Surrogate-model predictions for known or invented materials (not first-principles results).

Crystal & Functional & Remark & Effective work function (EWF) [eV] \\
\hline
largely disordered GaW/a-HfO$_{2}$, with 2 O/nm² at the interface & ML-r2SCAN & a learned potential made the glass; this method failed a lab check & 4.26 \\
crystalline Ti$_{3}$NbC$_{4}$/a-Al$_{2}$O$_{3}$, with 7 O/nm² at the interface & ML-r2SCAN & a learned potential made the glass; this method failed a lab check & 4.24 \\
crystalline Zr$_{3}$LaC$_{4}$/a-ZrO$_{2}$ & ML-r2SCAN & a learned potential made the glass; this method failed a lab check & 3.58 \\
crystalline Hf$_{3}$VN$_{4}$/a-Al$_{2}$O$_{3}$, with 7 O/nm² at the interface & ML-r2SCAN & a learned potential made the glass; this method failed a lab check & 4.83 \\
crystalline Ni$_{3}$YN$_{4}$/a-ZrO$_{2}$, with 4.5 O/nm² at the interface & ML-r2SCAN & a learned potential made the glass; this method failed a lab check & 4.41 \\
crystalline Ta$_{3}$AlNi$_{4}$/a-HfO$_{2}$, with 4.5 O/nm² at the interface & ML-r2SCAN & a learned potential made the glass; this method failed a lab check & 4.20 \\
Al$_{3}$Ba/a-HfO$_{2}$ & ML-r2SCAN & a learned potential made the glass; this method failed a lab check & 3.29 \\
Ru3La on amorphous Al2O3 with 4.5 O/nm² between them & ML-r2SCAN & a learned potential made the glass; this method failed a lab check & 3.71 \\
crystalline PtW/a-HfSiO$_{4}$ & ML-r2SCAN & a learned potential made the glass; this method failed a lab check & 4.85 \\
Hf3Y on amorphous Al2O3 with 7 O/nm² between them & ML-r2SCAN & a learned potential made the glass; this method failed a lab check & 3.24 \\
crystalline Hf$_{3}$YN$_{4}$/a-Al$_{2}$O$_{3}$, with 2 O/nm² at the interface & ML-r2SCAN & a learned potential made the glass; this method failed a lab check & 3.47 \\
crystalline vanadium carbide/a-HfO$_{2}$ & ML-r2SCAN & a learned potential made the glass; this method failed a lab check & 4.51 \\
crystalline RuZrN$_{2}$/a-Al$_{2}$O$_{3}$ & ML-r2SCAN & a learned potential made the glass; this method failed a lab check & 3.60 \\
crystalline MoNi/a-HfSiO$_{4}$, with 7 O/nm² at the interface & ML-r2SCAN & a learned potential made the glass; this method failed a lab check & 5.35 \\
Os$_{3}$Pt/a-Al$_{2}$O$_{3}$ & ML-r2SCAN & a learned potential made the glass; this method failed a lab check & 4.88 \\
Zr$_{3}$Ir/a-Al$_{2}$O$_{3}$ & ML-r2SCAN & a learned potential made the glass; this method failed a lab check & 3.65 \\